# Machine-learning estimates

ML-r2SCAN+rVV10 gives amorphous Te–Hf–Nb–Ti–O (19.8 at.% Te, 4.9 at.% Hf, 4.9 at.% Nb, 2.9 at.% Ti and 67.5 at.% O) (remark: a learned potential made the glass) a formation energy of -2.0 eV/atom.
ML-r2SCAN+rVV10 gives NiSi2(111)/monolayer BiOBr a unrelaxed work of separation of 0.3 J/m².
ML-r2SCAN meta-GGA predicts that the point defect V_{Sm}^{×} in Sm6AlSb in P-6m2 (in the samarium-rich limit) has a defect formation energy of 1.1 eV.
ML-HSE06 hybrid DFT predicts that Hf12Ti2IrTaO32 in Fmmm has a predicted band gap of 2.6 eV.
ML-HSE06+SOC predicts that Zn0.6875Cd0.3125Se/AlN on InAs(001) (remark: this method failed a lab check) has an electron barrier from the first layer into the second of 1.1 eV.
ML-r2SCAN meta-GGA gives VPt/BAs(001) an interface energy of 1.2 J/m².
ML-HSE06+SOC predicts that the SiGe (Ge content 12.5%)–SiGe (Ge content 56.25%) heterointerface on Si0.5Ge0.5(001) (remark: this method failed a lab check) has a hole barrier from the first layer into the second of -0.3 eV.
ML-r2SCAN+rVV10 predicts that Mg3Sb2Se6 in C2/m has a hole mass of 0.4 m_e.